A machine-learned model estimated all of the following values to approximate the stated functional; they are not calculations or measurements. Some random noise has been added.

This section concerns the Cd (hcp)/Si(001) interface with substitutional Zn on the Si site (remark: an idealized interface), whose interface segregation energy in ML-r2SCAN is -1.7 eV.
If you need the relaxed film-substrate work of separation for Sn(100) bonded to ruthenium diboride-type OsB2(210) with C impurities at 7.5e14 cm⁻² in between (remark: not checked against measurements), ML-r2SCAN gives 0.9 J/m2.
The relaxed separation work (lower of the values for leaving the impurity on the film or on the substrate) obtained with ML-r2SCAN+rVV10 for the Mo(110)/ZrN(110) (rock salt structure) stack with Si at 4.5 atoms per nm² between the layers (remark: this method has passed no lab check, and failed one on pairs that react) is 3.6 J/m².
Question: For the Pd(001)/W-ended CuAl2-type W2B(001) junction incorporating O at a dose of 1.3e15 cm^-2 (remark: not checked against measurements), what is the relaxed separation work (lower of the values for leaving the impurity on the film or on the substrate) in ML-r2SCAN? Answer: 0.83 J/m².
The ML-HSE06 value of the neutral-pair binding energy (positive when the pair is more stable than its separate neutral parts) for Co substituting for Cd and substitutional Ru on the Cd site side by side in CdTe (F-43m) is 0.81 eV.
Based on ML-r2SCAN, the relaxed work of adhesion for a film of NiAl(110) on anti-CdI2-type Ta2C(01-11) with a sheet density of 9.3e14 Mn atoms per cm² at the interface (remark: not checked against measurements) is estimated at 3.1 J/m2.
In this work, the bulk-to-interface segregation energy for one Cr atom in an interstitial position at the Si(001) face beneath a layer of Cd (remark: an idealized interface) at the ML-r2SCAN level is -0.3 eV.
At the ML-r2SCAN level, the relaxed film-substrate work of separation for the Au(001)-on-IrO2(110) (rutile structure) interface carrying P at a dose of 8.8e14 cm^-2 (remark: not checked against measurements) is about 1.4 J/m2.
Entry for the Ti_In substitutional defect as a nearest neighbour of the Ag_i defect in InP (remark: all defects neutral): ML-HSE06 defect-pair binding energy = 0.81 eV.
Going by ML-r2SCAN, the relaxed work of separation (cost per unit area of detaching the film, with the impurity on the more favourable face) for Nb(110) on HfO2(210) (polar orthorhombic hafnia structure) with H at 8.8 atoms per nm² where the two meet (remark: not checked against measurements) should be 1.1 J/m2.
Using ML-r2SCAN, we find that the best-site segregation energy (interface minus semiconductor interior) for the Hf5Ga3 (relaxed from COD 1523286)/Si(001) interface with a single B atom replacing Si (remark: an idealized interface) is about -2.10 eV.
Based on ML-HSE06, the pairwise binding energy for wurtzite AlN containing an interstitial Ta atom and an interstitial Cr atom as nearest neighbours (remark: all defects neutral) is estimated at 2.2 eV.
Based on ML-r2SCAN+rVV10, the relaxed work of separation (impurity left on the energetically preferred surface) for Sr(111) on W-ended WC(0001) (tungsten carbide structure) with S impurities at 7.7e14 cm⁻² where the two meet (remark: this method has passed no lab check, and failed one on pairs that react) is estimated at 1.1 J/m2.
Q: What is the ML-HSE06 association energy (energy released on pairing, with all species neutral) for substitutional Te on the Si site next to interstitial Na in silicon? A: about 0.57 eV.
What does ML-r2SCAN give for the best-site segregation energy of S substituting for Si at the junction of Rh and Si(111) (remark: an idealized interface)? about -2.42 eV.
We report the ML-HSE06 binding energy (cost of moving the two defects far apart, all species neutral) for quartz-type GeO2 containing an extra Co atom between lattice sites and the C_i defect as nearest neighbours as 3.72 eV.
For the defect-defect binding energy of a defect pair in rhombohedral LaAlO3 with the As_O substitutional defect next to substitutional Si on the O site (remark: all defects neutral), ML-HSE06 yields 2.43 eV.
